LaFe₂MgO [P4/mmm] / ML-r²SCAN / ρλ product along the least favorable axis: 36.6 ×10⁻¹⁶ Ω m²
Sr₂In₂S₅ [Pbcm] / ML-r²SCAN / net magnetic moment μ: 0.000 Bohr magnetons per atom
Tm5Bi4S [I4/m] / ML-r²SCAN / universal anisotropy: 0.89
Na2B25 [P-4n2] / ML-r²SCAN / vibrational Helmholtz free energy at 1000 K: -40 meV/atom